Approximate values: calculated results with some random noise added.

We report the approximate hybrid DFT (HSE06) metastable E_CBM - E(1+/0) for a gallium–vacancy defect pair (Ga_Cd–V_Cd) in zinc-blende CdTe (F-43m, cubic) as about 1.09 eV.
Next is Ti3SiC2 on top of GaN (000-1) (remark: this method failed its lab check), where approximate r²SCAN with HSE06 band edges puts the hole Schottky barrier at 2.51 eV.
In the case of Al on Y's site next to Si on Y's site in cubic Y2O3 (Ia-3), the binding energy of the complex (neutral pair from neutral constituents, positive means attraction) from approximate hybrid DFT (HSE06) is about 1.0 eV.
Checked the approximate DFT (r2SCAN) migration barrier along [0 1 0] for germanium diffusing interstitially in ordered crystalline ZnGaInO4 (charge state +2) and got about 1.24 eV.
Going by approximate hybrid DFT (HSE06), the migration barrier along [0 0 1] for W migration by the interstitial mechanism in Si2N2O (Cmc21, orthorhombic, charge +2, unpaired electrons: 2) (remark: If the spin changes on the way, to 4 unpaired electrons, the barrier in r2SCAN could be as low as 0.76 eV; If the spin changes on the way, to 4 unpaired electrons, the barrier in HSE06 could be as low as 0.77 eV) should be 0.8 eV.
Within the approximate dielectric-dependent hybrid+SOC approximation, the VBO (first layer relative to the second layer) for the junction between Sr0.5Pb0.5ZrO3 and SrHfO3, strained to LaScO3 (001) takes the value about 1.5 eV.
Our approximate DFT (r2SCAN) estimate of the binding energy of the complex ((Hf_Al–Ti_Al)^• formed from Hf_Al^• + Ti_Al^×, positive means attraction) for a hafnium–titanium defect pair (Hf_Al–Ti_Al) in wurtzite AlN (P63mc, hexagonal) is -0.2 eV.
Estimated binding energy of the complex (neutral pair from neutral constituents, positive means attraction) for a fluorine–vacancy defect pair (F_C–V_C) in 4H-SiC (P63mc, hexagonal) (approximate hybrid DFT (HSE06)): 2.18 eV.
The approximate PBE0 prediction for the E(2+/1+) - E_VBM of a copper–zinc defect pair (Cu_Zn–Zn_i) in B4 ZnO (remark: Cu_Zn–Zn_i(+2) has rearranged away from the named sites) is 1.03 eV.
Method: approximate r²SCAN (Ansatz, unrelaxed, k points: 4); property: impurity segregation energy from the bulk; structure: silicon contacted by amorphous Ti0.33Si0.67 (sample 2) with Al in place of Si at site 1 of plane 2 (4 neighboring Si atoms); value: 0.16 eV.
Entry for F-43m BAs(110) on Pbcm PbO(100): approximate r²SCAN+rVV10 with HSE06 band edges CBO (film relative to the substrate) = about -1.56 eV.
Approximate DFT (r2SCAN) | Te in place of Ge or Si at the interface of Ge on Si(001) (1.69×10¹⁴ per cm²) | impurity energy at the interface relative to the Si interior | about 0.0 eV
Note that the approximate r²SCAN+rVV10 Wad (unrelaxed) for monolayer α-In2Se3 (octahedral In down) on VS2 is 0.45 J m-2.
Approximate DFT (r2SCAN) puts the ΔE_seg (GaAs bulk → interface) for interfacial Ge occupying Al or Ga lattice sites in the AlAs/GaAs(001) heterostructure (0.78×10¹⁴ cm⁻²) at about 0.06 eV.
Using approximate DFT (r2SCAN), we find that the relative energy E_rel on an interior Si lattice site (main interface site taken as zero) for nitrogen occupying Ge or Si lattice sites at the interface of germanium on (001)-oriented silicon (1.69×10¹⁴ cm⁻²) (remark: another sort of site lies lower) is 0.1 eV.
Going by approximate hybrid DFT (HSE06), the binding energy of the complex ((Mg_Al–Zn_Al)′′ formed from Mg_Al′ + Zn_Al′, positive means attraction) for Mg on Al's site next to Zn on Al's site in wurtzite AlN (P63mc) should be -0.5 eV.
Approximate DFT (r2SCAN) puts the impurity energy at the interface relative to the Si interior for boron occupying Ge or Si lattice sites at the interface of germanium on (110)-oriented silicon (1.59×10¹⁴ cm⁻²) at -0.41 eV.
In approximate hybrid DFT (HSE06), the E(2+/1+) - E_VBM associated with an aluminum–vacancy defect pair (Al_Ti–V_O) in antiferrodistortive TiSrO3 (remark: sensitive to the host's soft mode; the perfect host can distort, which the reference lacks) is about 0.6 eV.
